These calculated values have been blurred a little, so none is exact

With approximate HSE06, we obtain for the Al_Hf–N_O pair in o-HfO₂ [Pca2₁, orthorhombic] (remark: Al_Hf–N_O(+4) has rearranged away from the named sites; the host may rearrange around Al_Hf(+1); the host may rearrange around N_O(+7); N_O(+7) may not be converged) a binding energy (positive if they attract) (Fermi level at the host's own trapped hole's level) of 2.09 eV.